Values estimated by a neural network for real and hypothetical materials

[ML-DFT (r2SCAN)] V6Co8GeRh3 [I4/m]: shear elastic modulus = 100 GPa
[ML-r2SCAN+rVV10] thallium calcium titanium oxide (Tl2CaTi2O6) [C2/m]: effective mass of electrons = 1.0 mₑ
[ML-DFT (r2SCAN)] yttrium niobium nitride (YNb2N4) [Cmcm], (100) face: surface energy = 2.0 J m⁻²
[ML-r2SCAN+rVV10 with HSE06 band edges] Pnnm RuP2(010) covered by Im-3m Mo(110) (remark: this method failed a lab check): Schottky barrier height for electrons = 0.0 eV